Machine-learning estimates, not calculations

Q: What does surrogate r2SCAN+rVV10 give for Ta(110)/Ti-terminated PbTiO3(100) (remark: this method failed a lab check: a work of adhesion's change between two substrates)?
A: The work of separation is 2.69 J/m².

Task: estimate the surrogate r2SCAN+rVV10 result for P-421c Pd4S(100) grown on Pm-3m HfRu(110).
Answer: work of separation 4.45 J/m²

Task: estimate the surrogate r2SCAN+rVV10 result for P-6m2 NbN(10-12) grown on F-43m ZnSe(100) (remark: this method failed a lab check: work of separation).
Answer: work of separation 2.42 J/m²

Q: What does surrogate r2SCAN+rVV10 give for P63/mmc Cr2AlC(0001) on Fm-3m LiF(100) (remark: this method failed a lab check: work of separation)?
A: The work of separation is 0.37 J/m².

Q: What does surrogate r2SCAN+rVV10 give for Im-3m Li(110) on P63mc ZnS(10-10) (remark: this method failed a lab check: work of separation)?
A: The work of separation is 1.32 J/m².

Q: What does surrogate r2SCAN+rVV10 give for Fd-3m ZrMo2(100) grown on I41/amd YSi2(101)?
A: The work of separation is 3.79 J/m².

Q: What does surrogate r2SCAN+rVV10 give for Fm-3m Au(111) grown on P6/mmm TiB2(0001)?
A: The work of separation is 4.84 J/m².

Q: What does surrogate r2SCAN+rVV10 give for R-3m B13C2(0001) grown on Pm-3m NbIr3(111)?
A: The work of separation is 5.8 J/m².

Task: estimate the surrogate r2SCAN+rVV10 result for Im-3m W(111) on Pm-3m TiTc(110).
Answer: work of separation 4.85 J/m²

Q: What does surrogate r2SCAN+rVV10 give for P63/mmc Ta4AlC3(0001) grown on Fdd2 PtF4(010) (remark: this method failed a lab check: work of separation)?
A: The work of separation is 5.73 J/m².

Task: estimate the surrogate r2SCAN+rVV10 result for P-43m Cu3TaSe4(110) grown on C2/c ZrMo2O8(001).
Answer: work of separation 0.48 J/m²

Q: What does surrogate r2SCAN+rVV10 give for Pnma ScAlO3(100) grown on I-42d SiO2(100)?
A: The work of separation is 3.29 J/m².

Q: What does surrogate r2SCAN+rVV10 give for Fm-3m Ni(100) grown on Pnma Cd2GeAs4(001) (remark: this method failed a lab check: work of separation)?
A: The work of separation is 2.21 J/m².

Task: estimate the surrogate r2SCAN+rVV10 result for Hf(0001) on Nb2C(01−11) (anti-CdI2 structure) (remark: this method has passed no lab check, and failed one on pairs that react).
Answer: work of separation 4.08 J/m²

Task: estimate the surrogate r2SCAN+rVV10 result for Pm-3m LaPb3(100) on P4/nmm LaOF(101) (remark: this method failed a lab check: work of separation).
Answer: work of separation 0.77 J/m²

Q: What does surrogate r2SCAN+rVV10 give for I-42d CuAlTe2(110) grown on Fm-3m Cs2PtCl6(100)?
A: The work of separation is 0.15 J/m².

Q: What does surrogate r2SCAN+rVV10 give for P42/mnm MoO2(001) grown on P42/mnm ZnF2(100) (remark: this method failed a lab check: work of separation)?
A: The work of separation is 1.21 J/m².

Task: estimate the surrogate r2SCAN+rVV10 result for P-3m1 Pr2O2S(0001) grown on P-43n Ag3PO4(110).
Answer: work of separation 1 J/m²

Task: estimate the surrogate r2SCAN+rVV10 result for P42/mnm ZnF2(101) on P-3m1 MgO2H2(0001).
Answer: work of separation 0.44 J/m²

Task: estimate the surrogate r2SCAN+rVV10 result for I41md NbAs(001) grown on Fm-3m CaO(100) (remark: this method failed a lab check: work of separation).
Answer: work of separation 2.68 J/m²

Q: What does surrogate r2SCAN+rVV10 give for R-3m Ti8C5(01-12) on I4/mmm Sr2ZnN2(001) (remark: this method failed a lab check: work of separation)?
A: The work of separation is 1.1 J/m².

Q: What does surrogate r2SCAN+rVV10 give for P4/mmm CoPt(100) on Fd-3m LaNi2(100)?
A: The work of separation is 3.74 J/m².

Task: estimate the surrogate r2SCAN+rVV10 result for F-43m ScNiBi(100) grown on P42/mnm GeO2(100).
Answer: work of separation 1.67 J/m²

Task: estimate the surrogate r2SCAN+rVV10 result for AgMg(110)/NbC(110) (remark: this method has passed no lab check, and failed one on pairs that react).
Answer: work of separation 2.6 J/m²